Machine-learning estimates, not calculations

According to surrogate r2SCAN, Lu_C–V_C pair carrying total charge -2 in 3C-SiC has a rate-limiting migration barrier of 5.06 eV.
At the ML-estimated r2SCAN level, the +3 state of the Ga interstitial in Si3N4 (P63/m) (β-phase) shows a migration energy of 0.09 eV.
According to ML-r2SCAN, the -1 state of interstitial B atoms in monoclinic HfO2 has a migration barrier of 1.74 eV.
According to estimated r2SCAN, interstitial nitrogen diffusion in HfSiO4 (I41/amd) (zircon-type, charge -1) has a kinetic barrier to long-range diffusion of 1.19 eV.
At the surrogate HSE06 level, W substituting Ga and migrating via a Ga vacancy carrying total charge 0 in zinc-blende GaAs shows a migration energy of 2.34 eV.
According to surrogate r2SCAN, the +3 state of Fe on interstitial sites in zinc-blende ZnTe has a rate-limiting migration barrier of 0.73 eV.
According to ML-predicted r2SCAN, the -4 state of Sr on the Ga site paired with a Ga vacancy in wurtzite GaN has a rate-limiting migration barrier of 2.61 eV.
At the surrogate r2SCAN level, the As_Mo–V_Mo complex in Mo (bcc) shows a kinetic barrier to long-range diffusion of 1.56 eV.
At the estimated r2SCAN level, Al on the N site paired with a N vacancy in TaN (WC-type) shows a kinetic barrier to long-range diffusion of 5.13 eV.
At the ML-predicted r2SCAN level, the interstitial Cr atom in charge state +2 in Al2O3 (θ-phase) shows a migration energy of 0.81 eV.
According to ML-estimated r2SCAN, the +1 state of Al atom at an interstitial site in InP (F-43m) (zinc-blende) has a long-range migration barrier of 1.27 eV.
According to ML-HSE06, Sb migration by the interstitial mechanism in GaP (F-43m) (zinc-blende, charge +3) has a long-range migration barrier of 1.67 eV.